Crystal	Symmetry	System	Functional	Remark	Result
MoTe2O7	P1	-	ML-r²SCAN+rVV10, averaged at 300 K	-	mean hole effective mass m_h* 2.97 m_e
Mg8PtSi2O14	C2	Mg on Pt's site, in the growth that favours it most	ML-r²SCAN with HSE06 band edges	further charges may be stable	defect formation enthalpy with the Fermi energy at midgap 0.87 eV
Fe2CoRh5B2	P4/mbm	-	ML-DFT (r2SCAN)	-	bulk modulus B 239 GPa
tetragonal BaSe3(001)/hexagonal Ru(10-10) junction, coincidence cell 2	-	-	ML-r²SCAN+rVV10	this method failed a lab check	ideal work of separation (W_sep) 2.94 J/m2
GaP(001) contacted by YAu	-	-	ML-r²SCAN with HSE06 band edges	this method failed a lab check	electron Schottky barrier 0.77 eV
Na7LaB8	Cm	-	ML-DFT-LDA	-	bulk modulus B 23.9 GPa
La3Bi2S	Immm	(101) surface	ML-DFT (r2SCAN)	-	WF 2.97 eV
Na4As2O6S2·3H2O(110) surface	C2/c	from the bulk band edges	ML-hybrid DFT (HSE06)	-	ionisation energy 6.62 eV